Surrogate-model predictions

Crystal; Space group; Case; Functional; Remark; Result
zinc-blende GaP; -; beryllium on the gallium site paired with the gallium vacancy; surrogate HSE06; shallow levels aren't counted; (-3/-4) level measured from the valence band maximum 1.72 eV
2H-AlN; -; Ge on the Al sublattice paired with one As atom in place of a host Al atom at nearest-neighbour distance; ML-estimated HSE06; -; binding energy (positive if they attract) (Fermi level at the conduction band's bottom) 0.3 eV
rock-salt MgO; -; C_Mg substitutional defect in the first coordination shell of interstitial Be; ML-HSE06; shallow levels aren't counted; CBM-referenced depth of ε(+4/+2) 3.56 eV
zinc-blende GaSb; -; complex of Ca at a Ga site and a Ta atom occupying a Ga site; surrogate HSE06; shallow levels aren't counted; transition level above valence band (0/-1) 0.04 eV
zinc-blende ZnTe; -; single F atom replacing Te in the first coordination shell of one H atom in an interstitial position; estimated HSE06; -; binding energy when E_F lies at mid-gap 1.43 eV
zinc-blende GaAs; -; Cr_i-H_i pair; ML-estimated HSE06; -; complex binding energy, Cr_i(+1) + H_i(-1) → Cr_i–H_i(0) 1.18 eV
zinc-blende SiC; -; interstitial lithium neighboring interstitial vanadium; surrogate HSE06 hybrid DFT; -; E_b ((Li_i-vanadium_i)^{•} from Li_i^{•} + vanadium_i^{×}, energy cost of separating the pair) 0.57 eV
SnO2; P42/mnm; interstitial Br diffusion, rutile, charge +3; ML-estimated r2SCAN; -; migration energy 1.12 eV
zincite (ZnO); -; one O atom in place of a host Zn atom paired with interstitial Li at nearest-neighbour distance; ML-estimated HSE06; shallow levels aren't counted; ε(0/-1) − E_V 1.76 eV
α-Al2O3; R-3c; complex of one Zn atom in place of a host Al atom and interstitial C at nearest-neighbour separation; ML-HSE06; -; binding energy for all-neutral constituents 3.79 eV
HfZrO4; Pc; substitutional K on the Hf sublattice paired with an extra, interstitial Li atom, an ordered alloy; surrogate HSE06; -; binding energy at E_F = mid-gap 0.81 eV
monoclinic HfO2; -; Sn on the Hf sublattice with substitutional Na on the Hf site as its nearest neighbour; ML-HSE06; shallow levels aren't counted; transition level above valence band (-1/-3) 1.73 eV
diamond-cubic Ge; Fd-3m; C-on-Ge substitution and Ni at an interstitial site on neighbouring sites; estimated HSE06; -; reaction energy gain for C_Ge(0) + Ni_i(0) → C_Ge–Ni_i(0) 0.21 eV
zinc-blende CdTe; F-43m; Sn on the Cd site paired with interstitial H; ML-estimated HSE06; -; binding energy in the neutral charge state 0.71 eV
zinc-blende ZnSe; -; interstitial As atoms [-1]; estimated r2SCAN; -; kinetic barrier to long-range diffusion 0.7 eV
crystalline InGaZnO4, with Ga and Zn ordered in rows; -; Fe_Ga-Ga_Zn complex; estimated HSE06; -; binding energy when E_F lies at the conduction band's bottom 0.53 eV